Estimated by a model fitted to DFT

compound, functional, remark, work of separation [J m⁻²]
Na2Se(111) (Fm-3m) with a HoTl(111) (Pm-3m) overlayer, estimated r2SCAN+rVV10, this method failed a lab check: work of separation, 0.68
Cu2HgGeS4(110) (I-42m) with a Ta3N5(001) (Cmcm) overlayer, estimated r2SCAN+rVV10, -, 1.05